Predictions of a model fitted to DFT for known or invented materials (not calculations):

We ran ML-r2SCAN meta-GGA on SnInSr<sub>4</sub>N<sub>2</sub> (Amm2) and found that its incompressibility K is 42 GPa. We ran ML-r²SCAN+U on CrNaRb<sub>2</sub>F<sub>6</sub> (Fm-3m) and found that its incompressibility K is 50 GPa. We ran ML-r2SCAN meta-GGA on Pt<sub>3</sub>Ag<sub>2</sub>Mn<sub>4</sub>Li<sub>3</sub> (I4<sub>1</sub>/amd) and found that its incompressibility K is 103 GPa. When KSbS (Pnma) is calculated with ML-r2SCAN meta-GGA, the incompressibility K is 18 GPa.